ML estimates for real and hypothetical materials:

compound; space group; system; method; result
YCuMgSe3; Cmcm, no. 63; at T = 300 K; ML-r2SCAN; κL (isotopically pure) 1.55 W/(m K)
CaLaAgSe2S; P2_1/m, no. 11; temperature: 300; ML-r2SCAN+rVV10; isotope-pure κph at room temperature, averaged over directions (BTE, r2SCAN) 1.34 W/(m K)